These calculated values have been blurred a little, so none is exact

m-HfO2, extra Li atom between lattice sites directly beside S occupying one O site; approximate HSE06 (remark: a level of S_O–Li_i may be missing); binding energy (positive if they attract) (S_O(0) + Li_i(+1) → S_O–Li_i(+1)) -0.22 eV